These calculated values have been blurred a little, so none is exact

| Formula | Space group | System | Theory | Remark | Result |
|---|---|---|---|---|---|
| bixbyite indium oxide | Ia-3 | diffusion of interstitial Br, charge state -1 | approximate r2SCAN | In r2SCAN a form with the displaced host atom further from the guest, or the host further rearranged, lies up to 0.3 eV below the lowest compact form | E_mig for 3D diffusion 1.38 eV |
| c-boron nitride | - | nearest-neighbor S_N–S_N pair | approximate HSE06 | - | (2+/0) transition level above the valence band 5.19 eV |
| zinc-blende gallium arsenide | F-43m | nearest-neighbor Ga_As–Cu_Ga pair | approximate HSE06 | Cu_Ga–Ga_As can rearrange into a lower defect | binding energy Eb for Cu_Ga^- + Ga_As^+ -> (Cu_Ga-Ga_As)^0 (energy cost of separating the pair) 1.31 eV |
| α-quartz SiO2 | P3221 | C on Si's site next to Ga on Si's site | approximate HSE06 | the host may rearrange around C_Si–Ga_Si(+1) | donor ionization energy (+/0) 7.49 eV |
| diamond cubic Si | Fd-3m | Ge on Si's site next to Pt on Si's site | approximate HSE06 | - | binding energy Eb for Ge_Si^0 + Pt_Si^+ -> (Ge_Si-Pt_Si)^+ (energy cost of separating the pair) 0.17 eV |
| baddeleyite (zirconia) | - | nearest-neighbor Y_Zr–Ge_Zr pair | approximate HSE06 | the host may rearrange around Ge_Zr–Y_Zr(+1) | binding energy Eb for Ge_Zr^+ + Y_Zr^0 -> (Ge_Zr-Y_Zr)^+ (energy cost of separating the pair) 0.47 eV |
| A-type lanthanum oxide | - | nearest-neighbor O_i–F_O pair | approximate HSE06 | the host may rearrange around F_O–O_i(-3) | binding energy Eb for F_O^- + O_i^2- -> (F_O-O_i)^3- (energy cost of separating the pair) 1.29 eV |
| β-Si3N4 | P63/m | C on N's site next to Mg on Si's site | approximate HSE06 | C_N–Mg_Si can rearrange into a lower defect | binding energy Eb for C_N^0 + Mg_Si^2- -> (C_N-Mg_Si)^2- (energy cost of separating the pair) -1.06 eV |